Estimated by a model fitted to DFT

* Si (silicon), complex of a substitutional tellurium dopant and a substitutional silver dopant: estimated HSE06 (remark: shallow levels aren't counted) transition level ε(+/0) measured from the VBM 0.41 eV
* Ga2O3 in C2/m, Mn migration by the interstitial mechanism, β-phase, charge +4: surrogate r2SCAN migration barrier 1.14 eV
* alpha-Al2O3 in R-3c, F on O's site next to Nb on Al's site: surrogate HSE06 Eb for F_O[-] + Nb_Al[2-] -> (F_O–Nb_Al)[3-] (> 0 is attractive) 2.34 eV
* garnet YAG in Ia-3d, germanium interstitial migration, q = +2: surrogate HSE06 migration barrier 1.01 eV
* α-quartz germania, complex of an aluminum-for-germanium substitution and a silver-for-germanium substitution: ML-estimated HSE06 Eb for Ag_Ge[+] + Al_Ge[0] -> (Ag_Ge–Al_Ge)[+] (> 0 is attractive) 1.12 eV
* monoclinic zirconium dioxide, complex of interstitial nitrogen and interstitial chromium: ML-estimated HSE06 (remark: shallow levels aren't counted) transition level ε(2+/+) measured from the VBM 2.08 eV
* cubic yttria in Ia-3, complex of an yttrium monovacancy and a chlorine-for-oxygen substitution: estimated HSE06 Eb for n-type limit, EF = Ec (> 0 is attractive) 1.55 eV
* A-lanthana, complex of a tungsten-for-lanthanum substitution and a niobium-for-lanthanum substitution: estimated HSE06 (remark: shallow levels aren't counted) transition level ε(2-/3-) measured down from the CBM 0.5 eV
* wurtzite BeO in P63mc, Ge on Be's site next to I on O's site: estimated HSE06 Eb for Ge_Be[0] + I_O[+] -> (Ge_Be–I_O)[+] (> 0 is attractive) 0.95 eV
* GaN (gallium nitride), complex of interstitial nickel and interstitial beryllium: estimated HSE06 (remark: shallow levels aren't counted) transition level ε(3+/2+) measured from the VBM 0.7 eV
* ordered zinc-blende In0.5Ga0.5As in P-4m2, platinum interstitial migration, q = 0: estimated r2SCAN migration barrier 0.49 eV
* monoclinic hafnia in P2_1/c, complex of an oxygen monovacancy and a sodium-for-hafnium substitution: surrogate HSE06 Eb for Na_Hf[0] + V_O[2+] -> (Na_Hf–V_O)[2+] (> 0 is attractive) 1.06 eV
* bixbyite scandia in Ia-3, zirconium interstitial migration, q = +2: surrogate r2SCAN migration barrier 1.99 eV
* ZrSiO4 in I41/amd, Zn migration by the interstitial mechanism, zircon-type, charge 0: ML-HSE06 migration barrier 0.19 eV
* anatase TiO2 in I41/amd, Be on Ti's site next to Mg on Ti's site: ML-estimated HSE06 Eb for Be_Ti[0] + Mg_Ti[2-] -> (Be_Ti–Mg_Ti)[2-] (> 0 is attractive) 0.61 eV
* GaAs (gallium arsenide), complex of an oxygen-for-arsenic substitution and a lanthanum-for-gallium substitution: ML-estimated HSE06 Eb for La_Ga[0] + O_As[+] -> (La_Ga–O_As)[+] (> 0 is attractive) 1.07 eV
* diamond-cubic carbon in Fd-3m, strontium interstitial migration, q = +2: ML-r2SCAN migration barrier 2.72 eV
* 3C-silicon carbide in F-43m, diffusion of carbon-site lithium via carbon vacancies, q = +1: ML-predicted r2SCAN migration barrier 4.83 eV
* alpha-quartz silica, complex of a rhenium-for-silicon substitution and an aluminum-for-silicon substitution: ML-HSE06 (remark: shallow levels aren't counted) transition level ε(-/2-) measured from the VBM 7.26 eV
* SiGe in F-43m, B migration by the interstitial mechanism, ordered zinc-blende, charge +3: ML-estimated r2SCAN migration barrier 1.01 eV
* ordered Hf0.5Zr0.5O2 in Pc, complex of interstitial lithium and a scandium-for-hafnium substitution, atomically ordered alloy: estimated HSE06 Eb for Sc_Hf[0] + Li_i[+] -> (Sc_Hf–Li_i)[+] (> 0 is attractive) 0.24 eV
* tetragonal tin monoxide in P4/nmm, diffusion of oxygen-site arsenic via oxygen vacancies, q = -1: surrogate r2SCAN migration barrier 2.17 eV
* InGaZnO4 in P2/m, Ba on Ga's site next to Ca on Zn's site, an ordered alloy: ML-estimated HSE06 Eb for EF = Ev + Eg/2 (> 0 is attractive) 0.1 eV
* CdTe (cadmium telluride), calcium interstitial migration, q = +2: surrogate r2SCAN migration barrier 0.91 eV
* ZnO (zinc oxide), complex of interstitial lithium and interstitial beryllium: ML-HSE06 Eb for Be_i[2+] + Li_i[+] -> (Be_i–Li_i)[3+] (> 0 is attractive) -0.85 eV
* ZnSe (zinc selenide), complex of a tungsten-for-zinc substitution and a chlorine-for-selenium substitution: estimated HSE06 Eb for n-type limit, EF = Ec (> 0 is attractive) 0.9 eV
* ZnTe (zinc telluride), sulfur interstitial migration, q = 0: ML-HSE06 migration barrier 0.68 eV
* beta-Si3N4 in P63/m, O on N's site next to interstitial C: ML-estimated HSE06 Eb for O_N[+] + C_i[+] -> (O_N–C_i)[2+] (> 0 is attractive) -0.65 eV
* rhombohedral yttrium oxyfluoride in R-3m, lanthanum interstitial migration, q = +3: estimated HSE06 migration barrier 2.36 eV
* AlN (aluminum nitride), complex of a tin-for-aluminum substitution and a boron-for-aluminum substitution: estimated HSE06 Eb for n-type limit, EF = Ec (> 0 is attractive) 0.72 eV
* orthorhombic disilicon dinitride oxide in Cmc2_1, diffusion of nitrogen-site carbon via nitrogen vacancies, q = 0: ML-HSE06 migration barrier 4.72 eV
* 2H-molybdenum disulphide in P6_3/mmc, complex of a titanium-for-molybdenum substitution and an arsenic-for-molybdenum substitution: estimated HSE06 Eb for As_Mo[-] + Ti_Mo[2-] -> (As_Mo–Ti_Mo)[3-] (> 0 is attractive) -0.72 eV